| Compound | Space group | Case | Theory | Surface energy γ [J m⁻²] |
|---|---|---|---|---|
| FeNiGe2 | P21 | (021) surface | ML-DFT (r2SCAN) | 1.08 |